Estimates from a network trained on simulations for known or invented materials (not calculations):

With an ML model of a dielectric-dependent hybrid+SOC, we obtain for the β-(Al$_x$Ga$_{1-x}$)$_2$O$_3$ (x = 0.625)–β-(Al$_x$Ga$_{1-x}$)$_2$O$_3$ (x = 0.75) heterointerface, strained to β-Ga$_2$O$_3$ (010) (remark: this method failed a lab check) a valence band lineup (β-Al$_{1.25}$Ga$_{0.75}$O$_3$ measured from β-Al$_{1.5}$Ga$_{0.5}$O$_3$) of 0.1 eV. With ML-r²SCAN+rVV10 with HSE06 band edges, we obtain for NaI(100)/TiPtGe(110) a valence band lineup (NaI measured from TiPtGe) of -2.8 eV. Calculations on VMn [Pmma] with ML-r2SCAN meta-GGA yield a bulk modulus B$_0$ of 89 GPa. With ML-r²SCAN+rVV10, we obtain for N$_{18}$H$_{16}$S$_2$ [P$\bar{1}$] an estimated band gap of 3.8 eV.